Estimates, from a fitted model

# ML-estimated nanoindentation hardness [GPa]; ML-estimated Debye temperature [kelvins]; ML-estimated volume per atom [Å³ per atom]
Sr0.1Mg3.9GeSi, 5.2, 500, 21.8
HoBi2ClS4, 1.41, 220, 23.9
Ge3 Ru5, 7.3, 350, 14.00
EuSn3Rh2, 4.67, 250, 21.4
TbNd6, 0.478, 160, 33.7
Pb0.9Fe0.07Nb1.93Ti0.1Ta0.01O6 (#146), 4.81, 360, 13.33
Bi1 Pd2, 2.27, 180, 18.03
Bi1.1Sb0.9Te3, 0.75, 160, 32.8
Ca5 Hf3 N8, 11.8, 500, 13.80
Pd1 Pt5, 0.73, 240, 14.99
Ba1 Dy1 Li1 S3 (#62), 2.66, 290, 23.7
Nb7Ni6, 10.2, 390, 14.36
CsAlTe2, 0.89, 110, 40.1
C2 Ga2 Gd1, 7.9, 440, 14.04
C4 Hf1 Nb1 V1 Zr1, 27.9, 650, 11.44
Fe2 Gd1 Pb2, 2.24, 190, 21.3